Estimated by a model fitted to DFT

hafnium oxide (210) [Pca21]/strontium indate (100) [Pnma]
functional: estimated r2SCAN+rVV10
work of separation W_sep: 1.96 J/m^2

hafnium diboride (10-11) [P6/mmm]/LaZn(110) [Pm-3m]
functional: estimated r2SCAN+rVV10
work of separation W_sep: 2.81 J/m^2